formula	symmetry	case	functional	result
Ge4Te3S	R3m, no. 160	temperature: 300	ML-r2SCAN+rVV10	average lattice thermal conductivity κL at 300 K without isotope scattering (Boltzmann transport equation, r2SCAN) 2.14 W m⁻¹ K⁻¹
AlInAg2Se4	I-4, no. 82	-	ML-r2SCAN	average lattice thermal conductivity κL at 300 K without isotope scattering (Boltzmann transport equation, r2SCAN) 0.63 W m⁻¹ K⁻¹
Cu3Ga2Cs5H10	I4, no. 79	temp. 300 K	ML-r2SCAN	isotope-pure lattice thermal conductivity (LTC) 0.55 W m⁻¹ K⁻¹
Au2KRb3As2	Pm, no. 6	temperature: 300	ML-r2SCAN+rVV10	average lattice thermal conductivity κL at 300 K without isotope scattering (Boltzmann transport equation, r2SCAN) 0.67 W m⁻¹ K⁻¹
Li10MnO6	Pnma	at 300 K	ML-r2SCAN+U	isotope-pure lattice thermal conductivity (LTC) 3.6 W m⁻¹ K⁻¹
Cd4Se3S	Pmm2	-	ML-r2SCAN+rVV10	average lattice thermal conductivity κL at 300 K without isotope scattering (Boltzmann transport equation, r2SCAN) 5.9 W m⁻¹ K⁻¹
MgNiBi2O4F2	P1	at 300 K	ML-r2SCAN	isotope-pure lattice thermal conductivity (LTC) 3.10 W m⁻¹ K⁻¹
BaB4S7	Pmn21, no. 31	temp. 300 K	ML-r2SCAN	isotope-pure lattice thermal conductivity (LTC) 6.3 W m⁻¹ K⁻¹
HfScLiS4	Imma, no. 74	temperature: 300	ML-r2SCAN+rVV10	average lattice thermal conductivity κL at 300 K without isotope scattering (Boltzmann transport equation, r2SCAN) 5.9 W m⁻¹ K⁻¹
HfMg2S4	P4122, no. 91	temp. 300 K	ML-r2SCAN	isotope-pure lattice thermal conductivity (LTC) 5.4 W m⁻¹ K⁻¹
CaSiIrO6	Cccm, no. 66	temp. 300 K	ML-r2SCAN	isotope-pure lattice thermal conductivity (LTC) 9.2 W m⁻¹ K⁻¹
HfSi4Sn3O16	Pna21, no. 33	-	ML-r2SCAN	average lattice thermal conductivity κL at 300 K without isotope scattering (Boltzmann transport equation, r2SCAN) 9.4 W m⁻¹ K⁻¹
TiCdCuSe3	Cm, no. 8	temp. 300 K	ML-r2SCAN+rVV10	isotope-pure lattice thermal conductivity (LTC) 2.43 W m⁻¹ K⁻¹
GaCdAsS	R3m, no. 160	temp. 300 K	ML-r2SCAN+rVV10	isotope-pure lattice thermal conductivity (LTC) 15.0 W m⁻¹ K⁻¹
TaK3TeSe3	R3m, no. 160	temperature: 300	ML-r2SCAN+rVV10	average lattice thermal conductivity κL at 300 K without isotope scattering (Boltzmann transport equation, r2SCAN) 0.317 W m⁻¹ K⁻¹
La5As2O10Cl	C2/m, no. 12	temp. 300 K	ML-r2SCAN	isotope-pure lattice thermal conductivity (LTC) 1.57 W m⁻¹ K⁻¹
Pt7SnPa8Lu8O48	P312, no. 149	-	ML-r2SCAN	average lattice thermal conductivity κL at 300 K without isotope scattering (Boltzmann transport equation, r2SCAN) 5.7 W m⁻¹ K⁻¹
MgHgZn2Se4	I-42m	-	ML-r2SCAN+rVV10	average lattice thermal conductivity κL at 300 K without isotope scattering (Boltzmann transport equation, r2SCAN) 2.44 W m⁻¹ K⁻¹
Co2P3O10	P-1	at 300 K	ML-r2SCAN+U	isotope-pure lattice thermal conductivity (LTC) 2.45 W m⁻¹ K⁻¹
InDySe2	R3m, no. 160	temp. 300 K	ML-r2SCAN+rVV10	isotope-pure lattice thermal conductivity (LTC) 1.01 W m⁻¹ K⁻¹
MgWO4·H2O	P-1	at 300 K	ML-r2SCAN	isotope-pure lattice thermal conductivity (LTC) 3.11 W m⁻¹ K⁻¹
CdAs2	I4122, no. 98	temp. 300 K	ML-r2SCAN+rVV10	isotope-pure lattice thermal conductivity (LTC) 3.6 W m⁻¹ K⁻¹
Cd2OSe	Cm	at 300 K	ML-r2SCAN	isotope-pure lattice thermal conductivity (LTC) 2.53 W m⁻¹ K⁻¹
Cu4Ca4Sr3BaO12	C2, no. 5	temp. 300 K	ML-r2SCAN	isotope-pure lattice thermal conductivity (LTC) 3.6 W m⁻¹ K⁻¹